Surrogate-model predictions

{"compound": "P4/mbm Nb3B2(111) on P6/mmm LaZn5(10-10)", "method": "estimated r2SCAN+rVV10", "work per unit area to separate the interface into two free surfaces [J m-2]": 3.74}
{"compound": "ScB₂(10-11)/cubic CdSe(100) junction", "method": "estimated r2SCAN+rVV10", "remark": "this method failed a lab check: work of separation", "work per unit area to separate the interface into two free surfaces [J m-2]": 1.26}
{"compound": "YScO₃(100)/MgSc₂S₄(110) junction", "method": "estimated r2SCAN+rVV10", "work per unit area to separate the interface into two free surfaces [J m-2]": 1.24}
{"compound": "Fm-3m PbS(110) on P-4m2 InGaAs2(100) [zincblende (110)]", "method": "estimated r2SCAN+rVV10", "work per unit area to separate the interface into two free surfaces [J m-2]": 0.96}
{"compound": "Zr(0001) on Re-ended ReB2(0001) (rhenium diboride structure)", "method": "estimated r2SCAN+rVV10", "remark": "this method has passed no lab check, and failed one on pairs that react", "reversible work per unit area to separate the interface into two free surfaces [J m-2]": 4.84}
{"compound": "CoSi₂(110)/Hf₃Si₂(100) junction", "method": "estimated r2SCAN+rVV10", "work per unit area to separate the interface into two free surfaces [J m-2]": 3.75}
{"compound": "MoC(10-10)/BaMoO₃(111) junction", "method": "estimated r2SCAN+rVV10", "work per unit area to separate the interface into two free surfaces [J m-2]": 3.88}
{"compound": "LaYO₃(001)/InAs(110) junction", "method": "estimated r2SCAN+rVV10", "work per unit area to separate the interface into two free surfaces [J m-2]": 1.31}
{"compound": "Y(0001)/MoB₂(10−14) (rhombohedral MoB₂ structure) interface", "method": "estimated r2SCAN+rVV10", "remark": "this method has passed no lab check, and failed one on pairs that react", "reversible work per unit area to separate the interface into two free surfaces [J m-2]": 3.62}
{"compound": "hexagonal Co(10-11)/YGe(111) junction", "method": "estimated r2SCAN+rVV10", "work per unit area to separate the interface into two free surfaces [J m-2]": 2.93}
{"compound": "PtSb(10-10)/AuSn(10-11) junction", "method": "estimated r2SCAN+rVV10", "work per unit area to separate the interface into two free surfaces [J m-2]": 1.25}
{"compound": "CaH₂(001)/SnO₂(101) junction", "method": "estimated r2SCAN+rVV10", "work per unit area to separate the interface into two free surfaces [J m-2]": 1.51}
{"compound": "CuPd(110)/Ga₂O₃(11−20) (corundum structure) interface", "method": "estimated r2SCAN+rVV10", "remark": "this method failed a lab check: a work of adhesion's change between two substrates", "reversible work per unit area to separate the interface into two free surfaces [J m-2]": 1.38}
{"compound": "RuAl(110)/GeS(100) junction", "method": "estimated r2SCAN+rVV10", "remark": "this method failed a lab check: work of separation", "work per unit area to separate the interface into two free surfaces [J m-2]": 1.68}
{"compound": "YAg(111)/Mg₂Si(110) junction", "method": "estimated r2SCAN+rVV10", "remark": "this method failed a lab check: work of separation", "work per unit area to separate the interface into two free surfaces [J m-2]": 1.92}
{"compound": "C2/m CuAl(11-2) on P63/mcm Y5Si3(10-10)", "method": "estimated r2SCAN+rVV10", "work per unit area to separate the interface into two free surfaces [J m-2]": 2.93}
{"compound": "Ho(0001)/Mo₂C(010) junction", "method": "estimated r2SCAN+rVV10", "work per unit area to separate the interface into two free surfaces [J m-2]": 4.08}
{"compound": "TaC(100)/LaSe(100) junction", "method": "estimated r2SCAN+rVV10", "work per unit area to separate the interface into two free surfaces [J m-2]": 1.46}
{"compound": "Cu₂O(110)/TaRuSb(110) junction", "method": "estimated r2SCAN+rVV10", "work per unit area to separate the interface into two free surfaces [J m-2]": 2.53}
{"compound": "Cmcm ZrSi2(010) on Pm-3n W(110)", "method": "estimated r2SCAN+rVV10", "work per unit area to separate the interface into two free surfaces [J m-2]": 4.65}
{"compound": "CuAu₃(110)/SrRuO₃(100) junction", "method": "estimated r2SCAN+rVV10", "work per unit area to separate the interface into two free surfaces [J m-2]": 1.99}
{"compound": "Os(10-10)/TiC(100) junction", "method": "estimated r2SCAN+rVV10", "work per unit area to separate the interface into two free surfaces [J m-2]": 3.9}
{"compound": "polar orthorhombic ZrO₂(110)/RuP₂(010) junction", "method": "estimated r2SCAN+rVV10", "work per unit area to separate the interface into two free surfaces [J m-2]": 1.41}
{"compound": "P63/mmc Sr(10-10) on I4/mcm BaTe2(100)", "method": "estimated r2SCAN+rVV10", "remark": "this method failed a lab check: work of separation", "work per unit area to separate the interface into two free surfaces [J m-2]": 2.4}
{"compound": "Cmcm HfSi2(010) on P42/mnm SnO2(100)", "method": "estimated r2SCAN+rVV10", "remark": "this method failed a lab check: work of separation", "work per unit area to separate the interface into two free surfaces [J m-2]": 3.44}
{"compound": "TiSe₂(0001)/LaPb₃(111) junction", "method": "estimated r2SCAN+rVV10", "work per unit area to separate the interface into two free surfaces [J m-2]": 0.8}
{"compound": "Ta₂B(001)/Re(0001) junction", "method": "estimated r2SCAN+rVV10", "work per unit area to separate the interface into two free surfaces [J m-2]": 5.64}
{"compound": "Sb(01-15)/GdAlO₃(001) junction", "method": "estimated r2SCAN+rVV10", "remark": "this method failed a lab check: work of separation", "work per unit area to separate the interface into two free surfaces [J m-2]": 0.23}
{"compound": "Ba(110)/Al₂O₃(0001) (corundum structure) interface", "method": "estimated r2SCAN+rVV10", "remark": "this method failed a lab check: a work of adhesion's change between two substrates", "reversible work per unit area to separate the interface into two free surfaces [J m-2]": 1.59}
{"compound": "ZrH₂(101)/Zr₅Te₄(110) junction", "method": "estimated r2SCAN+rVV10", "work per unit area to separate the interface into two free surfaces [J m-2]": 1.14}
{"compound": "Ta₅B₆(010)/Na₂PtO₂(010) junction", "method": "estimated r2SCAN+rVV10", "remark": "this method failed a lab check: work of separation", "work per unit area to separate the interface into two free surfaces [J m-2]": 2.02}
{"compound": "Ta₂Se₃(10-1)/Au(100) junction", "method": "estimated r2SCAN+rVV10", "work per unit area to separate the interface into two free surfaces [J m-2]": 0.91}